These calculated values have been blurred a little, so none is exact

formula, system, theory, transition level above valence band (+1/-1) [eV]
m-HfO2, nearest-neighbor Sn_Hf–Ta_Hf pair, approximate DFT-HSE06, 4.61